Approximate values from a learned model for possibly hypothetical materials (not calculations).

We ran ML-DFT-r2SCAN on V2SbO2 (space group I4/mmm) and found that its bulk modulus is 106 GPa.
When C14H10BrNO2 (space group P-1) is calculated with ML-DFT-r2SCAN, the electronic permittivity is 3.19.
We ran ML-DFT-r2SCAN on Ba2ZnSeO6 (space group I4/m) and found that its estimated band gap is 1.03 eV.
When the (100) surface plane of WBa<sub>2</sub>O<sub>5</sub> (space group Pnma) is calculated with ML-DFT-r2SCAN, the ionization potential is 5.03 eV.
When the (0001) surface plane of BaNi<sub>2</sub>P<sub>2</sub>O<sub>8</sub> (space group R-3) (from the bulk band edges) is calculated with ML-r2SCAN+U, the ionization potential is 5.05 eV.
We ran ML-HSE06 + spin-orbit coupling on a Hg<sub>0.125</sub>Zn<sub>0.75</sub>Mg<sub>0.125</sub>S/ZnMgS (12.5% Zn) heterostructure, coherently strained to (001)-oriented In<sub>0.5625</sub>Ga<sub>0.4375</sub>As (remark: this method failed a lab check) and found that its electron barrier from the first layer into the second is 0.83 eV.
We ran ML-DFT-r2SCAN on SiGeBiSbO (space group P3m1) and found that its bulk modulus is 31.9 GPa.
We ran ML-r2SCAN+rVV10 with HSE06 band edges on Imma Ca3GeO(110) on C2/c Ta2O5(110) and found that its valence offset (film less substrate) is 4.58 eV.
We ran ML-DFT-r2SCAN on Ti<sub>10</sub>Mn<sub>8</sub>N<sub>21</sub> (space group Cm) and found that its shear modulus is 125 GPa.
We ran ML-r2SCAN+U on the (100) surface of Cr2MoO6 (space group P42/mnm) (from the bulk band edges) and found that its ionization potential is 7.35 eV.
When the Ni–Sc exchange defect in NiSc<sub>2</sub>B<sub>6</sub> (space group P3<sub>1</sub>) (charge: 0) is calculated with ML-DFT-r2SCAN, the energy to exchange two nearby atoms is 3.81 eV.
When amorphous Si58Mo30P12 oxide is calculated with ML-r2SCAN+rVV10 (remark: a learned potential made the glass), the density is 3.05 g/cm³.
We ran ML-r2SCAN with HSE06 band edges on the Ti<sub>2</sub>Pd–Si (001) interface (remark: this method failed a lab check) and found that its electron barrier is 0.31 eV.
When VAlSr<sub>2</sub>O<sub>6</sub> (space group P6<sub>3</sub>mc) is calculated with ML-DFT-HSE06, the formation energy is -2.91 eV/atom.
When YS on c-BN(110) is calculated with ML-r2SCAN with HSE06 band edges (remark: this method failed a lab check), the electron barrier is 2.07 eV.
We ran ML-DFT-HSE06 on cobalt on the calcium site in CaO (calcium oxide) (space group Fm-3m) (remark: further charges may be stable) and found that its transition level above valence band (+1/0) is 1.36 eV.
We ran ML-DFT-r2SCAN on the (001) surface plane of CdIr<sub>2</sub>Sm<sub>2</sub> (space group Immm) and found that its work function is 2.41 eV.
We ran ML-RPBE on the (211) surface plane of Al<sub>6</sub>PtPd<sub>2</sub> (space group I4/mcm) and found that its adsorption energy of CO by RPBE is -0.59 eV.
When the (10-10) surface plane of HfSrN<sub>2</sub> (space group P6<sub>3</sub>/mmc) (from the bulk band edges) is calculated with ML-DFT-HSE06, the ionization potential is 2.97 eV.
We ran an ML model of a dielectric-dependent hybrid + spin-orbit coupling on a SrZr<sub>0.75</sub>Ti<sub>0.25</sub>O<sub>3</sub>/BaTiO<sub>3</sub> heterostructure, coherently strained to (001)-oriented SrSnO<sub>3</sub> (remark: this method failed a lab check) and found that its electron barrier from the first layer into the second is -0.99 eV.
When NaV3S3 (space group P63/m) is calculated with ML-DFT-HSE06, the estimated band gap is 0.55 eV.
We ran an ML model of a dielectric-dependent hybrid + spin-orbit coupling on an YInO<sub>3</sub>/PbSnO<sub>3</sub> heterostructure, coherently strained to (001)-oriented KTaO<sub>3</sub> (remark: this method failed a lab check) and found that its electron barrier from the first layer into the second is -1.31 eV.
When the a-BO<sub>1.09</sub>N<sub>0.27</sub>/Si insulator-semiconductor interface is calculated with ML-r2SCAN with hybrid band edges (remark: a learned potential made the glass; this method failed a lab check), the electron barrier is 3.54 eV.
We ran ML-DFT-r2SCAN on Au7Ag (space group Fm-3m) and found that its shear modulus is 21.5 GPa.